Estimated by a model fitted to DFT

| Formula | Method | Work of separation [J/m²] |
|---|---|---|
| Im-3m W(111) on C2/m Ni3Sn4(20-1) | estimated r2SCAN+rVV10 | 3.62 |